These calculated values have been blurred a little, so none is exact.

The approximate DFT-r2SCAN number for the solute-vacancy binding energy (positive = attractive) of Nb-vacancy-assisted migration of Nb-site Pt in Nb is 0.31 eV.
The E<sub>mig</sub> along [0 0 1] for Pt<sub>i</sub> diffusion in α-quartz GeO<sub>2</sub> (P3<sub>1</sub>21, no. 152, doubly positive), according to approximate DFT-HSE06, is 1.26 eV.
Based on approximate r²SCAN+rVV10, the work of separation for copper(II) sulfide (0001) (P6<sub>3</sub>/mmc) on a niobium-tin(111) (Pm-3n) substrate is estimated at 3.70 J m⁻².
We report the approximate DFT-HSE06 binding energy E<sub>b</sub> for neutral pair from neutral constituents (energy cost of separating the pair) for an As substitutional complexed with an In substitutional (As<sub>Ge</sub>–In<sub>Ge</sub>) in Ge as 1.0 eV.
The valence band offset E<sub>v</sub>(MgS) − E<sub>v</sub>(ZnS<sub>0.6875</sub>Te<sub>0.3125</sub>) for the magnesium sulfide–ZnS<sub>1−x</sub>Te<sub>x</sub> (x = 0.3125) heterointerface, strained to ZnSe (001), according to approximate HSE06 + spin-orbit coupling, is about -1.98 eV.
For Ga for Ge in plane 1 (site 7, with 3 Ti, 2 Ge and 1 Si as neighbours) at a contact of amorphous Ti0.50(Si,Ge)0.50 on Si0.5Ge0.5, wide sample 3, approximate HSE06 + spin-orbit coupling gives the shift in the Schottky barrier for electrons as about 0.09 eV.
If approximate HSE06 + spin-orbit coupling is used for GaN/In0.125Al0.375Ga0.5N on GaN(10−10) (remark: this method failed a lab check: barrier for holes), the resulting valence band offset E<sub>v</sub>(GaN) − E<sub>v</sub>(In<sub>0.125</sub>Al<sub>0.375</sub>Ga<sub>0.5</sub>N) is 0.2 eV.
The conduction band offset E<sub>c</sub>(LaBO<sub>3</sub>) − E<sub>c</sub>(C) obtained with approximate r²SCAN+rVV10 with HSE06 band edges for Pnma LaBO3(101) on Fd-3m C(100) is -1.1 eV.
For the Si<sub>0.75</sub>Ge<sub>0.25</sub>/Si(110) heterojunction with Al on an interfacial Ge or Si site (1.19×10¹⁴ per cm²) (remark: the alloy is an ordered stand-in), the transfer energy from bulk Si to bulk Si<sub>0.75</sub>Ge<sub>0.25</sub> expected from approximate DFT-HSE06 is -0.28 eV.
The approximate r²SCAN+rVV10 with HSE06 band edges number for the conduction band offset E<sub>c</sub>(MoS<sub>2</sub>) − E<sub>c</sub>(SbI<sub>3</sub>) of the 2D heterostructure molybdenum disulfide/antimony triiodide is about 0.5 eV.
